crystal  theory  remark  predicted Tauc gap [eV]
Hf-doped SiO2 glass (16 cation % Hf)  ML-r2SCAN with HSE06's shift  a learned potential made the glass; this method failed a lab check  6.51